Machine-learning estimates, not calculations

{"compound": "Ta3AlC2(0001) grown on SrSb2O6(11-20)", "method": "ML-r2SCAN+rVV10", "remark": "this method failed a lab check: work of separation", "separation work [J m-2]": 4.3}